Estimated by a model fitted to DFT

Crystal, Symmetry, Case, Functional, Result
wurtzite ZnO, P63mc, first-neighbour pair formed by Mg occupying one Zn site and interstitial N, ML-predicted HSE06, binding energy (positive if they attract) (between neutral defects) 0.24 eV
InGaZnO4, P2/m, "nearest-neighbor pair of an extra, interstitial fluorine atom and substitutional silver on the indium sublattice, an ordered alloy", estimated HSE06, binding energy of the complex formed via Ag_In(0) + F_i(0) → Ag_In–F_i(0) 0.93 eV
wurtzite GaN, P63mc, complex of substitutional indium on the gallium sublattice and substitutional tin on the gallium sublattice, estimated HSE06, charge-conserving binding energy for In_Ga(0) + Sn_Ga(+1) → In_Ga–Sn_Ga(+1) -0.02 eV
3C-SiC, -, B_Si-Cl_C pair, estimated HSE06, binding energy (positive if they attract) (B_Si(-1) + Cl_C(+3) → B_Si–Cl_C(+2)) 3.07 eV
litharge-type SnO, -, nearest-neighbour configuration of a single Mg atom replacing Sn and the C-on-Sn substitution, estimated HSE06, neutral-state association energy 0.77 eV
bixbyite In2O3, -, nearest-neighbour pair of an empty O lattice site and the Be_In substitutional defect, surrogate HSE06, pair binding energy (Be_In(0) + v_O(+2) → Be_In–v_O(+2)) 1.12 eV
polar orthorhombic HfO2, -, P_O substitution beside a Nb atom occupying a Hf site, ML-predicted HSE06, energy released by the reaction Nb_Hf(+1) + P_O(+7) → Nb_Hf–P_O(+8) -0.74 eV
monoclinic ZrO2, P21/c, Cl_O-Li_i pair, ML-estimated HSE06, binding energy (positive if they attract) (Fermi level at mid-gap) -0.02 eV